Er$_{5}$Si$_{3}$ [P6$_{3}$/mcm] by ML-r²SCAN => imaginary part of the relative permittivity at 633 nm 19
HgCaGe [Pnma] by ML-r²SCAN => imaginary part of the relative permittivity at 633 nm 26
Rh$_{9}$Al$_{9}$Mn$_{3}$Pu$_{3}$Y [C2/m] by ML-r²SCAN => imaginary part of the relative permittivity at 633 nm 20
Rh2NbAl [Fm-3m] by ML-r²SCAN => imaginary part of the relative permittivity at 633 nm 15
Hf2Co21B6 [Fm-3m] by ML-r²SCAN => imaginary part of the relative permittivity at 633 nm 25
Ni$_{2}$Ag$_{3}$La$_{2}$ [C2/m] by ML-r²SCAN => imaginary part of the relative permittivity at 633 nm 19
Pd$_{3}$Ni$_{9}$Zn$_{16}$La$_{4}$Sr$_{8}$ [P-3m1] by ML-r²SCAN => imaginary part of the relative permittivity at 633 nm 16
Li8Mg2CuPdPt [Fmm2] by ML-r²SCAN => imaginary part of the relative permittivity at 633 nm 7
AuPt$_{2}$Mg$_{6}$ [P-3m1] by ML-r²SCAN => imaginary part of the relative permittivity at 633 nm 14
V$_{11}$SnS$_{16}$ [P2/m] by ML-r²SCAN+rVV10 => imaginary part of the relative permittivity at 633 nm 9
MgZn$_{5}$Ti$_{6}$ [P-31m] by ML-r²SCAN => imaginary part of the relative permittivity at 633 nm 23
AgPt$_{5}$As [P4/mmm] by ML-r²SCAN => imaginary part of the relative permittivity at 633 nm 23
OsZrP [Pnma] by ML-r²SCAN => imaginary part of the relative permittivity at 633 nm 23
Y3Ta2Si6 [I4/mmm] by ML-r²SCAN => imaginary part of the relative permittivity at 633 nm 20
Bi$_{2}$Zr$_{2}$Hf$_{5}$YN$_{7}$ [P-3m1] by ML-r²SCAN => imaginary part of the relative permittivity at 633 nm 14
Co$_{5}$TiY$_{4}$ [P4/mmm] by ML-r²SCAN => imaginary part of the relative permittivity at 633 nm 19